Machine-learning estimates, not calculations

We ran estimated r2SCAN+rVV10 on IrO2(101) (rutile structure) with a Be(0001) overlayer (remark: this method has passed no lab check, and failed one on pairs that react) and found that its work of separation (WoS) is 4.66 J/m^2.
When V(110) on Bi2O3(−101) (bismite structure) is calculated with estimated r2SCAN+rVV10 (remark: this method failed a lab check: a work of adhesion's change between two substrates), the work of separation (WoS) is 3.16 J/m^2.
When the orthorhombic AuSn4(010)/cubic Sc3InN(110) interface is calculated with estimated r2SCAN+rVV10, the work of interfacial separation is 2.03 J/m^2.
We ran estimated r2SCAN+rVV10 on the hexagonal ScB2(11-20)/bcc Ra(110) interface and found that its work of interfacial separation is 1.65 J/m^2.
We ran estimated r2SCAN+rVV10 on the tetragonal PdHg(101)/orthorhombic CuSbS2(001) interface (remark: this method failed a lab check: work of separation) and found that its work of interfacial separation is 0.99 J/m^2.
We ran estimated r2SCAN+rVV10 on the trigonal Ta2C(01-11)/orthorhombic Ru4Si3(001) interface and found that its work of interfacial separation is 4 J/m^2.
When Pmc21 ScAlN2(100) [wurtzite (11-20)] on P63/mmc K3As(0001) is calculated with estimated r2SCAN+rVV10, the work of interfacial separation is 0.9 J/m^2.
When Pm-3m LaPb3(110) on Fd-3m SrPd2(110) is calculated with estimated r2SCAN+rVV10, the work of interfacial separation is 1.95 J/m^2.
When the tetragonal ZnSnAs2(110)/β-PbF2(110) interface is calculated with estimated r2SCAN+rVV10, the work of interfacial separation is 0.74 J/m^2.
We ran estimated r2SCAN+rVV10 on P6/mmm CoSn(20-21) on P63/mmc Sm(0001) and found that its work of interfacial separation is 2.89 J/m^2.
When the cubic TbHg(100)/orthorhombic ZnGeN2(100) interface is calculated with estimated r2SCAN+rVV10 (remark: this method failed a lab check: work of separation), the work of interfacial separation is 2.94 J/m^2.
We ran estimated r2SCAN+rVV10 on the fcc Pd(110)/layered antiperovskite Na4OI2(001) interface (remark: this method failed a lab check: work of separation) and found that its work of interfacial separation is 0.87 J/m^2.